Properties predicted by machine learning for materials that may not exist (not simulated directly)

crystal & space group & theory & result \\
\hline
CoPdP & Pnma & ML-r2SCAN & mean linear thermal expansion at 300 K 11.6 ppm/K \\
Sc3TiGe8 & P6/mmm & ML-r²SCAN, quasi-harmonic to first order & mean linear thermal expansion at 300 K by r2SCAN 13.9 10⁻⁶/K \\
AlB12 & Fm-3m & ML-r2SCAN & mean linear thermal expansion at 300 K 5.6 ppm/K \\
Ca2HgTe2Se & P3221 & ML-r²SCAN+rVV10 & mean linear thermal expansion at 300 K 16.3 ppm/K \\
BaAg2Ta2O7 & I4/mmm & ML-r2SCAN & mean linear thermal expansion at 300 K 10.4 ppm/K \\
CaY2GaBiO8 & Pm-3m & ML-r²SCAN, quasi-harmonic to first order & mean linear thermal expansion at 300 K by r2SCAN 12.0 10⁻⁶/K \\
RuHf & Pm-3m & ML-r2SCAN & mean linear thermal expansion at 300 K 6.3 ppm/K \\
TiGeIr2 & P4/mmm & ML-r²SCAN, quasi-harmonic to first order & mean linear thermal expansion at 300 K by r2SCAN 9.7 10⁻⁶/K \\
K15Na3Si10Ge10C2 & P-1 & ML-r²SCAN, quasi-harmonic to first order & mean linear thermal expansion at 300 K by r2SCAN 24.9 10⁻⁶/K \\
YbIr6B4 & P6/mmm & ML-r²SCAN, quasi-harmonic to first order & mean linear thermal expansion at 300 K by r2SCAN 6.1 10⁻⁶/K \\
Ti3FePt3C2 & I4/mmm & ML-r2SCAN & mean linear thermal expansion at 300 K 8.0 ppm/K \\
Ba3Lu2O5S & P4/mmm & ML-r2SCAN & mean linear thermal expansion at 300 K 12.0 ppm/K \\
SrSiF6 & Pca21 & ML-r²SCAN, quasi-harmonic to first order & mean linear thermal expansion at 300 K by r2SCAN 20.4 10⁻⁶/K \\
SmAcBe2O5 & P21/c & ML-r2SCAN & mean linear thermal expansion at 300 K 9.8 ppm/K \\
GaBaB3 & Pm-3m & ML-r²SCAN, quasi-harmonic to first order & mean linear thermal expansion at 300 K by r2SCAN 12.2 10⁻⁶/K \\
LaTl & Pm-3m & ML-r²SCAN, quasi-harmonic to first order & mean linear thermal expansion at 300 K by r2SCAN 15.9 10⁻⁶/K \\
Gd2MgO4 & P-3m1 & ML-r²SCAN, quasi-harmonic to first order & mean linear thermal expansion at 300 K by r2SCAN 9.5 10⁻⁶/K \\
BeAl2ThN4 & I-42m & ML-r²SCAN, quasi-harmonic to first order & mean linear thermal expansion at 300 K by r2SCAN 6.0 10⁻⁶/K \\
NaGa(CO3)2 & R-3 & ML-r²SCAN+rVV10 & mean linear thermal expansion at 300 K 12.6 ppm/K \\
MoN & P-62m & ML-r2SCAN & mean linear thermal expansion at 300 K 5.9 ppm/K \\
La2H7C8BrO6 & C2/c & ML-r²SCAN, quasi-harmonic to first order & mean linear thermal expansion at 300 K by r2SCAN 13.7 10⁻⁶/K \\
Mn6Fe3Rh2 & Cmce & ML-r²SCAN, quasi-harmonic to first order & mean linear thermal expansion at 300 K by r2SCAN 12.8 10⁻⁶/K \\
Sr3Y4Ti2Ru3O19 & P212121 & ML-r2SCAN & mean linear thermal expansion at 300 K 8.1 ppm/K \\
ordered KMg0.5Zn0.5Se2 & I-42d & ML-r²SCAN, quasi-harmonic to first order & mean linear thermal expansion at 300 K by r2SCAN 24.2 10⁻⁶/K \\